Estimates for ideal, clean interfaces

estimated r2SCAN+rVV10 run on P4/mmm MnPt(001) grown on Pm3̄m TiTc(100) finished: interfacial work of separation = 4.8 J m-2
estimated r2SCAN+rVV10 run on R3̄m KErTe₂(0001) grown on F4̄3m GaN(100) finished: interfacial work of separation = 0.9 J m-2